# Properties predicted by machine learning

ML-DFT-r2SCAN predicts that Mn2FeCuC2 in P-4m2, #115 has a spin polarisation of the current of 11 %.
ML-DFT-r2SCAN predicts that LiHgAsO4 in P-1, #2 has a predicted direct band gap with SOC of 2.4 eV.
ML-DFT-r2SCAN gives CaCo4Sn4At2 in I-42m, #121 a bulk resistivity times mean free path along the axis where the product is largest of 151 ×10⁻¹⁶ Ω m².
ML-DFT-r2SCAN predicts that VNbZn2 in P4/mmm, #123 has a bulk resistivity times mean free path along the axis where the product is largest of 24 ×10⁻¹⁶ Ω m².